Values estimated by a neural network for possibly hypothetical materials (not simulated directly).

With ML-r2SCAN, we obtain for La₂Ni₅Zn₅ (Pmmm, no. 47) a B0 of 112 GPa.
Calculations on BaBe₃HgTe₇ (I-42d, no. 122) with ML-r²SCAN+rVV10 yield a B0 of 37.0 GPa.
With ML-r2SCAN, we obtain for Sc₂Te (P6₃/mmc, no. 194) a B0 of 68 GPa.
With ML-PBEsol, we obtain for YB₂Pd₄Pt (R-3m, no. 166) a B0 of 183 GPa.
With ML-r2SCAN, we obtain for Li₂MgF₄ (P4₁22, no. 91) a B0 of 67 GPa.
With ML-r2SCAN, we obtain for UZn2PdF12 (R-3m) a B0 of 52 GPa.
Calculations on Pd3InAs3 (Pm) with ML-r2SCAN yield a B0 of 107 GPa.
With ML-r2SCAN, we obtain for AgPdRhO₄ (Imma, no. 74) a B0 of 161 GPa.